Approximate values from a learned model for known or invented materials

crystal & space group & case & functional & remark & charge-state transition level (0/+1) referenced to the VBM [eV] \\
\hline
alumotantite (aluminum tantalate) & - & Ni replacing Ta & ML-DD-RSH-CAM & further charges may be stable & 1.4 \\
Ga2O13Si3Zn4 & Cmc2_1, no. 36 & interstitial O & ML-HSE & further charges may be stable & 1.2 \\
Ga2SeS2 & I41md & S on Se's site & ML-r2SCAN+rVV10 with HSE06 band edges & further charges may be stable & 0.1 \\
GePdS3 & C2/m, no. 12 & Pm replacing Ge & ML-HSE & further charges may be stable; 4f levels left out & 0.4 \\
copper orthoborate & C2/m, no. 12 & vacancy on the B sublattice & ML-r2SCAN with HSE06 band edges & further charges may be stable & 0.9 \\
AlGa3Sb4 & P-43m, no. 215 & Au replacing Ga & ML-DD-RSH-CAM & further charges may be stable & 0.0 \\
Au2O11Se4 & C2/c, no. 15 & Li interstitial & ML-DD-RSH-CAM & further charges may be stable & 2.9 \\
lithium hexafluorotantalate & R-3, no. 148 & vacancy on the Li sublattice & ML-r2SCAN with HSE06 band edges & further charges may be stable & 1.2 \\
yttrium oxychloride & Pmmn, no. 59 & La replacing Y & ML-HSE & further charges may be stable & 0.6 \\
Pt3Rb10S5Se3 & R3, no. 146 & vacancy on the S sublattice & ML-HSE & further charges may be stable & 0.6 \\
MgS4Sb2 & Pbam, no. 55 & interstitial Mg & ML-HSE & further charges may be stable & 1.7 \\
CsZn2(BO3)Br2 & R32 & Br vacancy & ML-DD-RSH-CAM & further charges may be stable & 5.8 \\
GaMg2N4Sb & Pmn2_1, no. 31 & Al replacing Mg & ML-r2SCAN with HSE06 band edges & further charges may be stable & 2.6 \\
Na2BiIO6 & P21/c & Na on I's site & ML-DD-RSH-CAM & further charges may be stable & 1.2 \\
Cd3KNaO4 & Cm, no. 8 & vacancy on the K sublattice & ML-HSE & further charges may be stable & 0.3 \\